Values estimated by a neural network:

[ML-r²SCAN+rVV10] a-B-Ti-Y-Hf-O (cation ratio B:Ti:Y:Hf = 41:24:18:17) (remark: a learned potential made the glass): energy of formation = -3.21 eV atom⁻¹
[ML-r²SCAN+rVV10] amorphous Ag26Sb15Se28Te31 (remark: a learned potential made the glass): energy of formation = -0.03 eV atom⁻¹
[ML-r²SCAN+rVV10] amorphous silver-indium-selenium (63 at.% Ag, 13 at.% In and 24 at.% Se) (remark: a learned potential made the glass): energy of formation = -0.09 eV atom⁻¹
[ML-r²SCAN+rVV10] amorphous Hf12Se72Te16 (remark: a learned potential made the glass): energy of formation = -0.28 eV atom⁻¹
[ML-r²SCAN+rVV10] amorphous Nb-doped SrO (13 cation % Nb) (remark: a learned potential made the glass): energy of formation = -3.00 eV atom⁻¹
[ML-r²SCAN+rVV10] amorphous Pb37Al35Sn24In4 oxide (remark: a learned potential made the glass): energy of formation = -2.19 eV atom⁻¹
[ML-r²SCAN+rVV10] amorphous Ga54Si26Ge20 oxide (remark: a learned potential made the glass): energy of formation = -2.18 eV atom⁻¹
[ML-r²SCAN+rVV10] amorphous Bi69Nb12Ta11Ti8 oxide (remark: a learned potential made the glass): energy of formation = -1.97 eV atom⁻¹
[ML-r²SCAN+rVV10] a-Si-Zr-Al-O (cation ratio Si:Zr:Al = 64:23:13) (remark: a learned potential made the glass): energy of formation = -3.13 eV atom⁻¹
[ML-r²SCAN+rVV10] a-Te-Ta-O (cation ratio Te:Ta = 72:28) (remark: a learned potential made the glass): energy of formation = -1.69 eV atom⁻¹
[ML-r²SCAN+rVV10] a-Hf-K-Ti-Si-O (cation ratio Hf:K:Ti:Si = 48:20:16:16) (remark: a learned potential made the glass): energy of formation = -3.37 eV atom⁻¹
[ML-r²SCAN+rVV10] amorphous Ba29Mg46Se25 (remark: a learned potential made the glass): energy of formation = -0.82 eV atom⁻¹
[ML-r²SCAN] amorphous lanthanum-molybdenum alloy (64 at.% La and 36 at.% Mo) (remark: a learned potential made the glass): energy of formation = 0.22 eV atom⁻¹
[ML-r²SCAN+rVV10] amorphous Si85Ni10B5 oxynitride with 6% N (remark: a learned potential made the glass): energy of formation = -2.74 eV atom⁻¹
[ML-r²SCAN+rVV10] amorphous germanium-boron-selenium (16 at.% Ge, 54 at.% B and 30 at.% Se) (remark: a learned potential made the glass): energy of formation = -0.03 eV atom⁻¹
[ML-r²SCAN+rVV10] a-(Si₀.₆₉Ge₀.₃₁)O₂ (remark: a learned potential made the glass): energy of formation = -2.58 eV atom⁻¹
[ML-r²SCAN+rVV10] amorphous Se63Mg23La14 oxide (remark: a learned potential made the glass): energy of formation = -1.82 eV atom⁻¹
[ML-r²SCAN+rVV10] amorphous B63N37 at 2.795 g/cm³ (remark: a learned potential made the glass): energy of formation = -0.57 eV atom⁻¹
[ML-r²SCAN+rVV10] amorphous Ni95Zr5 oxynitride with 24% N (remark: a learned potential made the glass): energy of formation = -0.98 eV atom⁻¹
[ML-r²SCAN+rVV10] amorphous Y oxynitride with 15% N (remark: a learned potential made the glass): energy of formation = -3.42 eV atom⁻¹
[ML-r²SCAN+rVV10] amorphous Hf68W23Bi9 oxide (remark: a learned potential made the glass): energy of formation = -3.12 eV atom⁻¹
[ML-r²SCAN+rVV10] a-Ti-Ta-O (cation ratio Ti:Ta = 52:48) (remark: a learned potential made the glass): energy of formation = -3.15 eV atom⁻¹
[ML-r²SCAN] amorphous zirconium-tantalum-nickel alloy (55 at.% Zr, 39 at.% Ta and 6 at.% Ni) (remark: a learned potential made the glass): energy of formation = 0.13 eV atom⁻¹
[ML-r²SCAN+rVV10] amorphous Mg73Y27 oxide (remark: a learned potential made the glass): energy of formation = -3.13 eV atom⁻¹